Compound  Space group  System  Method  Result
NiB deposited on β-Ga2O3(010)  -  -  ML-r2SCAN  areal energy density of the interface 1.35 J/m2
Hf2N3  P-4m2  (001) surface  ML-PBEsol  surface formation energy 1.32 J/m2